Formula	Functional	Remark	Electron barrier [eV]
film of CuAl(001) on cubic GeTe(100)	ML-r2SCAN+rVV10 with HSE06 band edges	this method failed a lab check	0.35
film of Ir(111) on Sb₂Se₃(101)	ML-r2SCAN+rVV10 with HSE06 band edges	this method failed a lab check	0.85
film of PdCoO₂(0001) on CrCl₃(0001)	ML-r2SCAN+rVV10 with HSE06 band edges	this method failed a lab check	0.98
film of Ta₂C(10-10) on B₄C(010)	ML-r2SCAN+rVV10 with HSE06 band edges	this method failed a lab check	2.30
film of MoP₂(111) on LiB₃O₅(100)	ML-r2SCAN+rVV10 with HSE06 band edges	this method failed a lab check	3.46
film of W₂C(010) on Bi₂O₂S(021)	ML-r2SCAN+rVV10 with HSE06 band edges	this method failed a lab check	-0.44
film of ScSi(111) on WS₂(0001)	ML-r2SCAN+rVV10 with HSE06 band edges	this method failed a lab check	0.38
film of Pr(0001) on Bi₂Te₃(0001)	ML-r2SCAN+rVV10 with HSE06 band edges	this method failed a lab check; 4f levels left out	-0.61
film of CrB(010) on SrS₂(001)	ML-r2SCAN+rVV10 with HSE06 band edges	this method failed a lab check	1.71
film of Pm(0001) on Ca₂Ga₂O₅(110)	ML-r2SCAN+rVV10 with HSE06 band edges	this method failed a lab check; 4f levels left out	0.35
film of Ag(110) on FeS₂(100)	ML-r2SCAN+rVV10 with HSE06 band edges	this method failed a lab check	0.44
film of TiAl(001) on RbErO₂(10-14)	ML-r2SCAN+rVV10 with HSE06 band edges	this method failed a lab check; 4f levels left out	0.71
film of Mo(100) on ZnTe(100)	ML-r2SCAN+rVV10 with HSE06 band edges	this method failed a lab check	1.33
film of LaPt₂(111) on GaGeTe(0001)	ML-r2SCAN+rVV10 with HSE06 band edges	this method failed a lab check	0.51
film of Hf(0001) on AlN(0001)A	ML-r2SCAN+rVV10 with HSE06 band edges	this method failed a lab check	2.72
Pnma NiSi(001) on Pna21 ZnSiN2(010)	ML-r2SCAN+rVV10 with HSE06 band edges	this method failed a lab check	2.22